These calculated values have been blurred a little, so none is exact.

With the approximate r2SCAN with HSE06 band edges functional, the p-type barrier height for Cu on a-ZrO₂ (remark: a learned potential made the glass; doubtful) works out to 3.9 eV.
The short answer is that the approximate r2SCAN+rVV10 with HSE06 band edges barrier height for holes going from MoSi₂N₄ to SrFI for SrFI on MoSi2N4 (remark: this method failed a lab check: barrier for holes) is 1.19 eV.
The value we adopt for the approximate DFT (r2SCAN) E(impurity at interface) − E(impurity in bulk Ge) of H_i at the GaAs/Ge(001) heterointerface (1.55 × 10¹⁴ atoms per square centimeter) (remark: another sort of site lies lower) is about -0.1 eV.
Modelling migration of the N_O–V_O pair in zircon-type ZrSiO₄ (I4₁/amd, tetragonal, charge state +1) (remark: In r2SCAN a form with the empty site further from the guest, or the host further rearranged, lies up to 0.5 eV below the lowest compact form; The r2SCAN search in 96 sites also met a path whose top is at only about 1.8 eV) with approximate DFT (r2SCAN), one finds that the maximum saddle-point energy of jumps in which the solute moves is about 1.5 eV.
The short answer is that the approximate PBE0 association energy for Mg_In⁰ + Zr_In⁺ ⇌ (Mg_In-Zr_In)⁺ (positive if bound) for a nearest-neighbor Zr_In–Mg_In pair in cubic indium oxide is about -0.2 eV.
As for a nearest-neighbor N_O–F_O pair in o-hafnium oxide (Pca2₁, orthorhombic) (remark: F_O–N_O(+5) may not be converged), the (4+/5+) transition level above the valence band with approximate hybrid DFT (HSE06) comes out at about 0.81 eV.
The approximate PBE0 value of the (0/+) donor level above the valence band for a nearest-neighbor Zn_In–Al_In pair in c-indium oxide (remark: the host may rearrange around Al_In–Zn_In(+1)) is 0.84 eV.
The table lists the approximate DFT (r2SCAN) migration barrier height along [1 0 1] for Ti interstitial migration in monoclinic hafnium oxide (P2₁/c, monoclinic, charge state +4) as about 2.47 eV.
The approximate hybrid DFT (HSE06) prediction for the band offset shift (GaAs − Ge) of GaAs on Ge(110) with Si incorporated on Ge sites at the interface (1.46 × 10¹⁴ atoms per square centimeter) is about -0.04 eV.
